These calculated values have been blurred a little, so none is exact.

The table lists the approximate HSE06 hybrid DFT energy with respect to the main interfacial site when replacing Ge in the germanium interior for substitutional In on Ge or Si sites at the Ge/Si₀.₂₅Ge₀.₇₅(001) interface (1.59×10¹⁴ per cm²) (remark: the alloy is an ordered stand-in) as about -0.04 eV.
Note that the approximate HSE06 hybrid DFT ΔE (main interface site → interstitial site in bulk Si₀.₅Ge₀.₅) for an interstitial hydrogen impurity at the film-substrate interface of Si₀.₅Ge₀.₅ on Si(110) (1.19×10¹⁴ per cm²) (remark: the alloy is an ordered stand-in) is about 0.01 eV.
For substitutional P on Ge or Si sites at the Si₀.₅Ge₀.₅/Ge(001) interface (1.55×10¹⁴ per cm²) (remark: the alloy is an ordered stand-in), the approximate r2SCAN meta-GGA dopant energy on the Si lattice site in the second Si₀.₅Ge₀.₅ atomic layer from the interface, relative to the primary interface site is 0.09 eV.
For a system consisting of Zn in place of Ge or Si at the interface of Si on Si0.75Ge0.25(001) (1.66×10¹⁴ per cm²) (remark: the alloy is an ordered stand-in), the approximate HSE06 hybrid DFT energy with respect to the main interfacial site when replacing Si in the silicon interior is about 0.3 eV.
In the case of Al- or Ga-site Be at the Al₀.₅Ga₀.₅As-on-GaAs(001) interface (1.56×10¹⁴ per cm²), the dopant energy on the Ga lattice site in the second GaAs atomic layer from the interface, relative to the primary interface site from approximate r2SCAN meta-GGA is 0.03 eV.
With approximate r2SCAN meta-GGA, the solute energy relative to the main interface site (Si site, second atomic layer on the Si side) for In in place of Ge or Si at the interface of Ge on Si(001) (1.69×10¹⁴ per cm²) is about 0.44 eV.
Applied to As- or P-site O at the In₀.₅Ga₀.₅P-on-GaAs(001) interface (1.56×10¹⁴ per cm²), approximate r2SCAN meta-GGA gives the energy for As-site substitution in the seventh GaAs atomic plane with respect to the main interfacial site as about 0.6 eV.
The approximate HSE06 hybrid DFT result for the energy difference ΔE (N site in the bulk-like region of GaN minus main interfacial site) of the S-on-N substitutional defect at the interface of In₀.₂₅Ga₀.₇₅N on (0001)-oriented GaN (2.85×10¹⁴ per cm²) is 0.52 eV.
Q: What is the approximate r2SCAN meta-GGA energy difference ΔE (Ga site in the bulk-like region of Al₀.₂₅Ga₀.₇₅N minus main interfacial site) for Al- or Ga-site Zn at the Al₀.₂₅Ga₀.₇₅N-on-GaN(0001) interface (2.85×10¹⁴ per cm²)? A: 0.09 eV.
Applied to substitutional Be on Ge or Si sites at the Si₀.₇₅Ge₀.₂₅/Si(001) interface (1.69×10¹⁴ per cm²) (remark: the alloy is an ordered stand-in), approximate r2SCAN meta-GGA gives the energy on the Si site in the first atomic layer of Si₀.₇₅Ge₀.₂₅ relative to the main interface site as about 0.1 eV.
